Wherever a method is named below, the value is a machine-learned estimate of what it would give, not a calculation or measurement. Some random noise has been added.

The ML-r2SCAN+rVV10 functional places the relaxed adhesion energy (work per area to split the interface, minimized over which surface keeps the impurity) for Au(001) bonded to Si-ended FeSi-type CoSi(111) with 11.3 atoms of Cl per square nanometre in between (remark: this method has passed no lab check, and failed one on pairs that react) at 1.07 J/m2.
For the binding energy of the Br-on-O substitution in the first coordination shell of a single Sb atom replacing O in wurtzite ZnO (remark: all defects neutral), ML-HSE06 yields about 0.76 eV.
Within ML-HSE06, the binding energy for one B atom in place of a host Si atom next to an interstitial Ta atom in SiGe, ordered as zinc blende (the real alloy is random) (remark: all defects neutral) comes to 1.7 eV.
With ML-HSE06, the incremental binding energy (separate cluster and interstitial minus the combined complex, all neutral) for the defect in Ge made by adding an extra Pd atom between lattice sites to a monovacancy with four P substituted in its first shell is 3.3 eV.
Q: What is the ML-r2SCAN relaxed interfacial work of separation for C-ended ζ-Fe2N-type W2C(110) covered first with 12.5 atoms of Cr per square nanometre and then with Sb(0001) (remark: not checked against measurements)? A: 2.3 J/m².
Within the ML-r2SCAN approximation, the segregation energy per dopant atom for an extra Cr atom between lattice sites where Hf2Ni (relaxed from COD 1524523) meets Si(001) (remark: an idealized interface) takes the value -3.3 eV.
We report the ML-HSE06 total binding energy for a vacancy whose nearest neighbours include three Be in germanium (remark: all defects neutral) as 1.7 eV.
Property: bulk-to-interface transfer energy (dopant energy at the best interface site minus that in the semiconductor); system: a substitutional Ge atom at the ZrGe/Si(001) interface (remark: an idealized interface); ML-r2SCAN value: -0.3 eV.
Property: interfacial work of separation; system: the Cr(110)/Si2N2O(110) (sinoite structure) stack with 13.2 Cl atoms per square nanometre between the layers (remark: not checked against measurements); ML-r2SCAN value: 0.13 J/m².
ML-r2SCAN predicts the interfacial work of separation for the interface between CuZn(110) and K2NiF4-type Sr2TiO4(001) containing Cl at a coverage of 0.75 ML (remark: not checked against measurements) to be about 0.37 J/m2.
The binding energy (separated minus paired, all defects neutral) obtained with ML-HSE06 for the Cl-on-O substitution paired with one Pd atom in place of a host Be atom at nearest-neighbour distance in wurtzite BeO is 2.2 eV.
Within ML-HSE06, the binding energy (energy released when two neutral defects form a neutral pair) for Se on the Si sublattice as a nearest neighbour of substitutional Pt on the Ge site in SiGe comes to about 1.7 eV.
ML-r2SCAN puts the bulk-to-interface segregation energy for the VSi2 (CrSi2 type)/SiGe(001) heterointerface hosting Ag at an interstitial site (remark: an idealized interface) at -2.0 eV.
